A fitted model's guesses for known or invented materials

Calculations on a (101)-oriented Al$_{4}$Se$_{3}$ surface in Pnnm, No. 58 with ML-r2SCAN+rVV10 yield a surface energy σ of 0.47 J m-2.

With ML-r2SCAN+rVV10, we obtain for a (10$\bar{1}$)-oriented Sr$_{2}$Mg$_{7}$Be$_{28}$Te$_{8}$Se$_{29}$ surface in Cc, No. 9 a surface energy σ of 0.61 J m-2.

With ML-r²SCAN, we obtain for a (10$\bar{1}$)-oriented Sr$_{2}$SmAsO$_{6}$ surface in P2$_{1}$/c, No. 14 a surface energy σ of 1.18 J m-2.

With ML-r2SCAN+U, we obtain for a (001)-oriented K$_{10}$Pu$_{2}$Mg$_{3}$Si$_{3}$O$_{21}$ surface in P2$_{1}$/m, No. 11 a surface energy σ of 0.59 J m-2.